Estimated by a model fitted to DFT

Crystal  Symmetry  System  Method  Remark  Result
rutile tin dioxide  -  In-on-Sn substitution adjacent to a La-on-Sn substitution (In_{Sn}–La_{Sn})  ML-estimated HSE06  shallow levels aren't counted  (-/2-) charge transition level above the VBM 1.47 eV
wurtzite AlN  P63mc  Nb on Al's site next to S on N's site  ML-HSE06  shallow levels aren't counted  (0/-) charge transition level above the VBM 4.87 eV
sphalerite (zinc sulfide)  -  Al-on-Zn substitution adjacent to a Mo-on-Zn substitution (Al_{Zn}–Mo_{Zn})  estimated HSE06  shallow levels aren't counted  (2+/+) charge transition level above the VBM 1.44 eV
4H-silicon carbide  P63mc  Sb-on-Si substitution adjacent to an O interstitial defect (Sb_{Si}–O_{i})  surrogate HSE06  shallow levels aren't counted  (+/-) charge transition level above the VBM 1.99 eV
bixbyite indium oxide  -  Ca-on-In substitution adjacent to a Zn-on-In substitution (Ca_{In}–Zn_{In})  surrogate HSE06  shallow levels aren't counted  (-/2-) charge transition level above the VBM 1.5 eV
alpha-quartz silica  P3221  B-on-Si substitution adjacent to a Se-on-O substitution (B_{Si}–Se_{O})  ML-predicted HSE06  shallow levels aren't counted  (0/-) charge transition level above the VBM 3.64 eV
α-alumina  -  Sn-on-Al substitution adjacent to an Y-on-Al substitution (Sn_{Al}–Y_{Al})  ML-predicted HSE06  shallow levels aren't counted  (2-/3-) charge transition level above the VBM 8.1 eV
tetragonal strontium titanate  -  W-on-Sr substitution adjacent to a Sr vacancy (W_{Sr}–V_{Sr})  surrogate HSE06  shallow levels aren't counted  (0/-) charge transition level above the VBM 3.05 eV
monoclinic gallium oxide  -  Lu-on-Ga substitution adjacent to a Fe interstitial defect (Lu_{Ga}–Fe_{i})  ML-estimated HSE06  shallow levels aren't counted  (+/0) charge transition level above the VBM 3.65 eV
germanium-I  -  Bi-vacancy complex (Bi_{Ge}–V_{Ge})  estimated HSE06  shallow levels aren't counted  (2-/3-) charge transition level above the VBM 0.6 eV
hexagonal lanthanum oxide  -  C-on-La substitution adjacent to a Hf-on-La substitution (C_{La}–Hf_{La})  ML-estimated HSE06  shallow levels aren't counted  (3-/4-) charge transition level above the VBM 4.27 eV
zinc-blende gallium antimonide  F-43m  Na-on-Ga substitution adjacent to a F interstitial defect (Na_{Ga}–F_{i})  estimated HSE06  shallow levels aren't counted  (+/0) charge transition level above the VBM 0.01 eV
bromellite (beryllium oxide)  -  C-on-O substitution adjacent to a Cu-on-Be substitution (C_{O}–Cu_{Be})  surrogate HSE06  shallow levels aren't counted  (3+/2+) charge transition level above the VBM 1.56 eV
β-Si3N4  P63/m  B on Si's site next to C on N's site  ML-predicted HSE06  shallow levels aren't counted  (2+/+) charge transition level above the VBM 0.11 eV
sphalerite zinc telluride  -  F-on-Te substitution adjacent to a K interstitial defect (F_{Te}–K_{i})  surrogate HSE06  shallow levels aren't counted  (2+/0) charge transition level above the VBM 1.16 eV
wurtzite GaN  P63mc  Y on Ga's site next to interstitial F  estimated HSE06  shallow levels aren't counted  (+/0) charge transition level above the VBM 0.62 eV
cuprite cuprous oxide  -  Cl-on-O substitution adjacent to a N-on-O substitution (Cl_{O}–N_{O})  surrogate HSE06  shallow levels aren't counted  (+/0) charge transition level above the VBM 0.26 eV
zinc-blende SiGe  F-43m  Fe interstitial defect adjacent to a N interstitial defect (Fe_{i}–N_{i}), an ordered alloy  surrogate HSE06  shallow levels aren't counted  (+/0) charge transition level above the VBM 0.34 eV
rutile (titanium dioxide)  -  In-on-Ti substitution adjacent to a Ti vacancy (In_{Ti}–V_{Ti})  estimated HSE06  shallow levels aren't counted  (-/5-) charge transition level above the VBM 1.16 eV
rhombohedral lanthanum aluminate  -  Ba-on-Al substitution adjacent to a Ti-on-La substitution (Ba_{Al}–Ti_{La})  surrogate HSE06  shallow levels aren't counted  (2+/+) charge transition level above the VBM 1 eV
zinc-blende gallium arsenide  -  Mg-on-Ga substitution adjacent to a Re-on-Ga substitution (Mg_{Ga}–Re_{Ga})  ML-HSE06  shallow levels aren't counted  (0/-) charge transition level above the VBM 0.91 eV
c-boron nitride  -  C-on-N substitution adjacent to an I-on-N substitution (C_{N}–I_{N})  estimated HSE06  shallow levels aren't counted  (+/-) charge transition level above the VBM 5.47 eV
2H-tungsten diselenide  -  Nb-on-W substitution adjacent to an O interstitial defect (Nb_{W}–O_{i})  ML-estimated HSE06  shallow levels aren't counted  (0/-) charge transition level above the VBM 0.17 eV
hafnon (hafnium silicate)  -  Si vacancy adjacent to a Cu interstitial defect (V_{Si}–Cu_{i})  estimated HSE06  shallow levels aren't counted  (2-/3-) charge transition level above the VBM 3.42 eV